Estimates, from a fitted model

For each compound: ML-estimated Young modulus [GPa]; ML-estimated incompressibility [GPa]; ML-estimated melting point [K]
CaGeN2 is 160, 126, 1800
Tl2Ga0.01Si0.99Se3 (Imm2) is 21, 20.8, 770
Nb0.2Co2.8 is 220, 187, 1600
Ti6Nb2O0.02 is 70, 113, 1700
DySc6B2Ru2C9 is 240, 166, 2200
Ti3AlSi is 190, 125, 1900
Ga4SiO8 is 220, 179, 1900
GdTe4 is 49, 38.2, 1200